Q: What does ML-r2SCAN+rVV10 give for C12H24N10O8Zn (P-1)?
A: The conduction-band effective mass is 9 m₀.

Q: What does ML-r2SCAN+rVV10 give for Cs3RbTl2Cl6 (P312)?
A: The conduction-band effective mass is 0.8 m₀.

Q: What does ML-r2SCAN give for Ba7Cd2Zn4Hf4O21 (Cm)?
A: The conduction-band effective mass is 0.5 m₀.

Q: What does ML-r2SCAN give for TcOF2 (Pnna)?
A: The conduction-band effective mass is 5 m₀.

Q: What does ML-r2SCAN give for Fr3RbTe2O8 (Pn-3)?
A: The conduction-band effective mass is 0.5 m₀.

Q: What does ML-r2SCAN+rVV10 give for TmAlS3 (Pm)?
A: The conduction-band effective mass is 0.8 m₀.

Q: What does ML-r2SCAN give for TlAuNpS3 (Cmcm)?
A: The conduction-band effective mass is 4 m₀.

Q: What does ML-r2SCAN+rVV10 give for C26H26O2S4 (P1)?
A: The conduction-band effective mass is 5 m₀.

Q: What does ML-r2SCAN give for NaSbSe2 (R-3m)?
A: The conduction-band effective mass is 0.21 m₀.

Task: estimate the ML-r2SCAN+rVV10 result for GeTeSe (P21/c).
Answer: conduction-band effective mass 0.6 m₀

Q: What does ML-r2SCAN+rVV10 give for barium chloride iodide (BaICl) (Pnma)?
A: The conduction-band effective mass is 0.7 m₀.

Task: estimate the ML-r2SCAN+rVV10 result for AgInSiS4 (I-4).
Answer: conduction-band effective mass 0.3 m₀

Task: estimate the ML-r2SCAN+rVV10 result for K2Tl3GaI6 (C2/m).
Answer: conduction-band effective mass 0.4 m₀

Q: What does ML-r2SCAN+rVV10 give for Sr4H3Cl4O4Rb (P-1)?
A: The conduction-band effective mass is 0.5 m₀.

Q: What does ML-r2SCAN+rVV10 give for GdBiO2Br2 (P4mm)?
A: The conduction-band effective mass is 0.4 m₀.

Task: estimate the ML-r2SCAN+rVV10 result for Mg3H4O (P3m1).
Answer: conduction-band effective mass 0.7 m₀